Estimates for ideal, clean interfaces

ScRh3 (111)/YIr2 (111) / ML-r2SCAN+rVV10 / work of separation W_sep 4.41 J m⁻²
HfN (100)/ZnPdF6 (12-32) / ML-r2SCAN+rVV10 (remark: this method failed a lab check: work of separation) / work of separation W_sep 5.51 J m⁻²